Estimates, from a fitted model

Columns: ML-estimated formation enthalpy [eV/atom]; ML-estimated bulk modulus [GPa]; ML-estimated Debye temperature Θ_D [K]; ML-estimated elastic modulus [GPa]
Si2O | -1.06, 66, 527, 110
Y2Mg2S5 | -2.08, 66, 343, 77
SnH1.59F0.41 | -0.27, 10.9, 175, 19
In3Ga3Cu3S7 | -0.62, 52, 268, 68
IBr3 | -0.16, 8.6, 111, 14
Nb2C | -0.60, 236, 494, 290
orthorhombic K3DySe4 [Pmn2_1, no. 31] | -1.49, 23.6, 184, 29
Ca0.99Al0.01O | -3.31, 114, 649, 190